{"formula": "rhombohedral Bi2Te2S(0001) covered by cubic PtSn2(111)", "xc": "ML-r2SCAN+rVV10 with HSE06 band edges", "remark": "this method failed a lab check", "electron injection barrier [eV]": -0.76}
{"formula": "trigonal BaZnO2(0001) covered by cubic LaRh2(100)", "xc": "ML-r2SCAN+rVV10 with HSE06 band edges", "remark": "this method failed a lab check", "electron injection barrier [eV]": 0.54}
{"formula": "hexagonal PbI2(0001) covered by face-centered cubic Pd(111)", "xc": "ML-r2SCAN+rVV10 with HSE06 band edges", "remark": "this method failed a lab check", "electron injection barrier [eV]": 0.23}
{"formula": "layered perovskite Ca3Ti2O7(100) covered by hexagonal Co(0001)", "xc": "ML-r2SCAN+rVV10 with HSE06 band edges", "remark": "this method failed a lab check", "electron injection barrier [eV]": 0.64}
{"formula": "trigonal La2O3(01-11) covered by cubic TiIr3(110)", "xc": "ML-r2SCAN+rVV10 with HSE06 band edges", "remark": "this method failed a lab check", "electron injection barrier [eV]": 2.12}
{"formula": "cubic CdS(110) covered by cubic ScPt3(100)", "xc": "ML-r2SCAN+rVV10 with HSE06 band edges", "remark": "this method failed a lab check", "electron injection barrier [eV]": 0.08}
{"formula": "orthorhombic AlGaN2(010) [wurtzite (10-10)] covered by hexagonal MoN(10-10)", "xc": "ML-r2SCAN+rVV10 with HSE06 band edges", "remark": "this method failed a lab check", "electron injection barrier [eV]": 1.77}
{"formula": "B1 LiF(100) covered by face-centered cubic Au(100)", "xc": "ML-r2SCAN+rVV10 with HSE06 band edges", "remark": "this method failed a lab check", "electron injection barrier [eV]": 5.58}
{"formula": "cubic BeS(110) covered by cubic ScAs(100)", "xc": "ML-r2SCAN+rVV10 with HSE06 band edges", "remark": "this method failed a lab check", "electron injection barrier [eV]": 1.46}
{"formula": "hexagonal MgTe(11-20) covered by Mn5Si3-type Y5Si3(0001)", "xc": "ML-r2SCAN+rVV10 with HSE06 band edges", "remark": "this method failed a lab check", "electron injection barrier [eV]": 0.85}
{"formula": "cubic RuS2(100) covered by cubic TiRu(100)", "xc": "ML-r2SCAN+rVV10 with HSE06 band edges", "remark": "this method failed a lab check", "electron injection barrier [eV]": 0.15}
{"formula": "rhombohedral Ga2O3(0001) covered by rutile-type RuO2(100)", "xc": "ML-r2SCAN+rVV10 with HSE06 band edges", "remark": "this method failed a lab check", "electron injection barrier [eV]": 2.79}
{"formula": "zinc-blende BN(110) covered by hexagonal PtSb(10-10)", "xc": "ML-r2SCAN+rVV10 with HSE06 band edges", "remark": "this method failed a lab check", "electron injection barrier [eV]": 2.68}
{"formula": "trigonal GeO2(10-11) covered by cubic Yb(100), coincidence cell 2", "xc": "ML-r2SCAN+rVV10 with HSE06 band edges", "remark": "this method failed a lab check", "electron injection barrier [eV]": 0.07}
{"formula": "t-ZrO2(001) covered by cubic Mo3Ga(100)", "xc": "ML-r2SCAN+rVV10 with HSE06 band edges", "remark": "this method failed a lab check", "electron injection barrier [eV]": 1.27}
{"formula": "tetragonal CuGaS2(101) covered by full-Heusler Co2FeAl(100)", "xc": "ML-r2SCAN+rVV10 with HSE06 band edges", "remark": "this method failed a lab check", "electron injection barrier [eV]": 1.15}